Surrogate-model predictions

At the surrogate hybrid DFT (HSE06) level, migration of the hafnium interstitial in tetragonal ZrO$_2$ [P4$_2$/nmc, tetragonal] (doubly positive) shows a migration barrier of 2.3 eV.
At the estimated DFT (r2SCAN) level, migration of the tantalum interstitial in 3C-SiC [F$\bar{4}$3m, cubic] (triply positive) shows a migration barrier of 2.18 eV.
According to ML-estimated DFT (r2SCAN), migration of the chromium interstitial in hexagonal BN [P6$_3$/mmc, hexagonal] (doubly positive) has a migration barrier of 0.45 eV.
According to ML-predicted DFT (r2SCAN), Ta migration by the vacancy mechanism in GaAs [F-43m] (zinc-blende, on Ga's site, paired with a vacancy of Ga, charge -1) has a migration barrier of 2.11 eV.
According to ML-estimated DFT (r2SCAN), W migration by the interstitial mechanism in SrTiO3 [I4/mcm] (tetragonal, charge +2) has a migration barrier of 1.82 eV.
At the ML-estimated hybrid DFT (HSE06) level, migration of the manganese interstitial in ordered zinc-blende In$_{0.5}$Ga$_{0.5}$As [P$\bar{4}$m2, tetragonal] (triply positive) shows a migration barrier of 0.88 eV.
At the ML-predicted DFT (r2SCAN) level, Mo migration by the vacancy mechanism in Ge [Fd-3m] (diamond-cubic, on Ge's site, paired with a vacancy of Ge, charge +1) shows a migration barrier of 1.56 eV.
At the ML-hybrid DFT (HSE06) level, W migration by the interstitial mechanism in LiTaO3 [R3c] (rhombohedral, charge +1) shows a migration barrier of 2.02 eV.
According to ML-estimated DFT (r2SCAN), migration of the manganese interstitial in zinc-blende ZnTe [F$\bar{4}$3m, cubic] (triply positive) has a migration barrier of 0.84 eV.
At the ML-predicted DFT (r2SCAN) level, vacancy-mediated arsenic diffusion on the oxygen sublattice in tetragonal SnO [P4/nmm, tetragonal] (singly positive) shows a migration barrier of 1.7 eV.
At the estimated hybrid DFT (HSE06) level, migration of the gallium interstitial in zircon-type HfSiO$_4$ [I4$_1$/amd, tetragonal] (singly negative) shows a migration barrier of 0.54 eV.
According to ML-DFT (r2SCAN), vacancy-mediated carbon diffusion on the tantalum sublattice in bcc Ta [Im$\bar{3}$m, cubic] has a migration barrier of 1.35 eV.
According to surrogate hybrid DFT (HSE06), Se migration by the vacancy mechanism in GeO2 [P3121] (α-quartz, on O's site, paired with a vacancy of O, charge +2) has a migration barrier of 3 eV.
According to surrogate DFT (r2SCAN), migration of the barium interstitial in wurtzite ZnO [P6$_3$mc, hexagonal] (doubly positive) has a migration barrier of 0.74 eV.
At the surrogate DFT (r2SCAN) level, vacancy-mediated phosphorus diffusion on the tungsten sublattice in bcc W [Im$\bar{3}$m, cubic] shows a migration barrier of 1.87 eV.
At the ML-predicted DFT (r2SCAN) level, Cd migration by the vacancy mechanism in Ni [Fm-3m] (fcc, on Ni's site, paired with a vacancy of Ni) shows a migration barrier of 1.34 eV.